The numbers that follow are not calculations or measurements: all are machine-learned estimates of what the specified method would give. Some random noise has been added.

We consider MgO(001) (rock salt structure) covered first with 7.6e14 atoms/cm² of nitrogen and then with Cr(110) (remark: this method failed a lab check: a work of adhesion's change between two substrates), for which the estimated r²SCAN+rVV10 separation energy per unit area (after relaxation, impurity kept on the side that minimizes the energy) is 0.68 J/m².
If estimated HSE06 is used for the dopant-decorated vacancy BAl2V in diamond-cubic germanium (Fd-3m, no. 227), the resulting total neutral-cluster binding energy is 1.0 eV.
The association energy (energy cost of separating the pair) for neutral defects obtained with estimated HSE06 for a vacancy–C defect pair (VSc–CO) in cubic Sc₂O₃ is 4.4 eV.
Property: binding energy (positive if they attract) (between neutral defects); system: Ni on Si's site next to Zr on Hf's site in HfSiO4 (I41/amd); estimated HSE06 value: 0.6 eV.
Based on estimated r2SCAN, the dopant segregation energy for the ZrSi<sub>2</sub>/Ge(111) heterointerface hosting the P_Ge substitutional defect (remark: an idealized interface) is estimated at -2.1 eV.
The value we adopt for the estimated HSE06 binding energy (positive if they attract) (between neutral defects) of La on Ge's site next to interstitial Co in diamond-cubic Ge (Fd-3m) is about 2.0 eV.
Estimated HSE06 binding energy for neutral defects (> 0 is attractive) for the Mn–C complex (Mnᵢ–C_O) in o-hafnium dioxide (Pca2₁): 4.8 eV.
Turning to an extra sulfur atom between lattice sites at the interface of Si(111) with an overlayer of NbGe<sub>2</sub> (remark: an idealized interface), the estimated r2SCAN interfacial dopant segregation energy amounts to -2.3 eV.
Method: estimated r2SCAN; property: bulk-to-interface segregation energy; structure: interstitial niobium at the interface between Ga (α-gallium) and Si(001) (remark: an idealized interface); value: about -1.5 eV.
For reference, the estimated HSE06 interstitial trapping energy for interstitial zirconium held at a vacant site bordered by three In in substitutional positions in Si (remark: all defects neutral) is about 1.82 eV.
In this work, the work of separation after relaxation for Au(111)/Ti-terminated PbTiO<sub>3</sub>(100) (tetragonal perovskite structure) with 3.1e14 atoms/cm² of boron between film and substrate (remark: not checked against measurements) at the estimated r2SCAN level is 0.9 J/m².
The short answer is that the estimated HSE06 E_b (energy cost of separating the pair) for neutral defects for the complex formed by a titanium-on-gallium substitution and a platinum-on-gallium substitution (TiGa–PtGa) in cubic gallium monoarsenide is about 1.1 eV.
Estimated r2SCAN | arsenic occupying one Si site at the SiGe<sub>3</sub>(001) face beneath a layer of a-ZrO<sub>1.71</sub>N<sub>0.19</sub> (remark: an idealized interface; a learned potential made the glass) | energy of segregation (dopant at the optimal interface site minus dopant in the semiconductor) | -0.51 eV
For reference, the estimated r2SCAN segregation energy (minimum dopant energy over interface sites minus its energy within the semiconductor) for zinc on a host lattice site at the Si(001) face beneath a layer of Ir (remark: an idealized interface) is about -2.4 eV.
Next is La at a substitutional site next to Ti at a substitutional site in Si-I, where estimated HSE06 puts the pairing energy for neutral pair from neutral constituents (positive = bound) at about 2.7 eV.
[estimated r2SCAN] The energy of segregation (dopant at the optimal interface site minus dopant in the semiconductor) for an extra nitrogen atom between lattice sites at the junction of Gd and SiGe(110) (remark: an idealized interface) is -3.9 eV.
For reference, the estimated r2SCAN interface segregation energy (lowest-energy interface site minus semiconductor bulk site) for a single fluorine interstitial at the junction of WNi<sub>4</sub> (relaxed from COD 1523560) and Si(111) (remark: an idealized interface) is -1.2 eV.
With the estimated HSE06 functional, the complex binding energy (sum of the two neutral formation energies minus that of the neutral pair) for single-layer MoS<sub>2</sub> containing niobium on the Mo sublattice and lanthanum occupying one Mo site as nearest neighbours works out to 0.8 eV.
